La2SnI8 [C2/m] by ML-r2SCAN+rVV10 shifted to the HSE06 gap → refractive index at 589 nm for light polarized along c 2.56